Estimated by a model fitted to DFT

ML-r2SCAN+rVV10 run on LiTl(110) (Pm-3m) with a NbSe2(0001) (P63/mmc) overlayer finished: work of separation = 1.22 J/m²
ML-r2SCAN+rVV10 run on TiW(110) (Fd-3m) [bcc (110)] with a LuMg(111) (Pm-3m) overlayer finished: work of separation = 2.62 J/m²
ML-r2SCAN+rVV10 run on Ce(001)–Sn-terminated Ti2SnC(0001) interface (remark: this method has passed no lab check, and failed one on pairs that react) finished: work of separation = 2.81 J/m²
ML-r2SCAN+rVV10 run on CuGaSe2(110) (I-42d) with a Cu3Al(001) (Pmmn) overlayer (remark: this method failed a lab check: work of separation) finished: work of separation = 1.14 J/m²
ML-r2SCAN+rVV10 run on Ag3AsS3(11-20) (R3c) with a RuAl(110) (Pm-3m) overlayer (remark: this method failed a lab check: work of separation) finished: work of separation = 1.9 J/m²
ML-r2SCAN+rVV10 run on I-4 Ti3Ge(101) on Pm-3m BaNbO3(111) finished: work of separation = 2.66 J/m²
ML-r2SCAN+rVV10 run on Cd(0001)–Sr2TiO4(001) interface (remark: this method failed a lab check: a work of adhesion's change between two substrates) finished: work of separation = 0.64 J/m²
ML-r2SCAN+rVV10 run on CdS(10-10) (P63mc) with a Ta4N5(100) (I4/m) overlayer (remark: this method failed a lab check: work of separation) finished: work of separation = 1.72 J/m²
ML-r2SCAN+rVV10 run on P4/mmm MnPd(001) on I4/mcm Cr5B3(001) finished: work of separation = 5.82 J/m²
ML-r2SCAN+rVV10 run on FeSi(110) (P213) with a TiB2(10-11) (P6/mmm) overlayer (remark: this method failed a lab check: work of separation) finished: work of separation = 3.28 J/m²
ML-r2SCAN+rVV10 run on AlAs(111)A (F-43m) with a TaSi2(0001) (P6422) overlayer (remark: this method failed a lab check: work of separation) finished: work of separation = 1.64 J/m²
ML-r2SCAN+rVV10 run on ZrN(100) (Fm-3m) with an YbIn(100) (Pm-3m) overlayer finished: work of separation = 1.71 J/m²
ML-r2SCAN+rVV10 run on Pm-3m KZnF3(110) on I-42d CuInS2(101) finished: work of separation = 0.72 J/m²
ML-r2SCAN+rVV10 run on I4/mmm In(101) on R-3 MgPSe3(0001) (remark: this method failed a lab check: work of separation) finished: work of separation = 0.35 J/m²
ML-r2SCAN+rVV10 run on AlF3(10-14) (R-3c) with a Sr2PdO3(001) (Immm) overlayer finished: work of separation = 0.67 J/m²
ML-r2SCAN+rVV10 run on V(100) (Im-3m) with a NiAl(110) (Pm-3m) overlayer finished: work of separation = 3.65 J/m²